{"compound": "monolayer SnSe2 on TiN(100)", "method": "ML-r²SCAN+rVV10 with HSE06 band edges", "remark": "this method failed a lab check", "Schottky barrier height for electrons [eV]": 0.0}